{"compound": "glassy Si0.59Mg0.34Zr0.07O1.66", "method": "ML-r²SCAN+rVV10", "remark": "a learned potential made the glass", "Young's modulus E [GPa]": 87}
{"compound": "Ga2Si2O7", "space_group": "P-1", "system": "neutral gallium vacancy defect (VGa), Ga-rich chemical potentials", "method": "ML-DFT (r2SCAN)", "formation energy E_f [eV]": 10.11}
{"compound": "Pb3LiSiSe4I3", "space_group": "P63", "system": "nitrogen at the selenium position (NSe)", "method": "an ML model of the study of a defect (r²SCAN, against HSE06's band edges, with one trapped carrier's self-interaction removed)", "remark": "further charges may be stable", "defect formation energy at mid-gap under the most favorable growth conditions [eV]": 2.31}
{"compound": "NpLa3O4Cl4", "space_group": "P4mm", "method": "ML-DFT (r2SCAN)", "ε_inf": 4.32}
{"compound": "IrRhTi2", "space_group": "P4/mmm", "method": "ML-DFT (r2SCAN)", "Drude plasma frequency calculated with r2SCAN [eV]": 5.31}
{"compound": "interface of Al0.4375Ga0.5625As with In0.0625Al0.5625Ga0.375As0.75P0.25, pseudomorphic on Si0.25Ge0.75(001)", "method": "ML-HSE06 + SOC", "remark": "this method failed a lab check", "conduction band discontinuity ΔEc (positive if higher in In0.0625Al0.5625Ga0.375As0.75P0.25) [eV]": -0.14}
{"compound": "amorphous Zr55Te35Sn10 oxide", "method": "ML-r²SCAN+rVV10", "remark": "a learned potential made the glass", "energy of formation from the elements [eV atom⁻¹]": -2.58}
{"compound": "glassy Ge0.76Sn0.24O2", "method": "ML-r²SCAN+rVV10", "remark": "a learned potential made the glass", "Young's modulus E [GPa]": 57}
{"compound": "Ba2Mg3H10", "space_group": "C2/m", "method": "ML-DFT (r2SCAN)", "electronic contribution to the dielectric constant from r2SCAN": 4.06}
{"compound": "BiPtNi", "space_group": "P-3m1", "system": "Pt/Ni site exchange, charge: 0", "method": "ML-DFT (r2SCAN)", "site-exchange energy for two neighboring atoms [eV]": 0.55}
{"compound": "La2TaScO6", "space_group": "Imm2", "method": "ML-r²SCAN+U", "valence-band hole effective mass [m₀]": 1.69}
{"compound": "Lu2PbS4", "space_group": "Pnma", "method": "ML-HSEsol", "remark": "without LO-TO splitting", "highest Γ-point phonon frequency [cm^-1]": 345}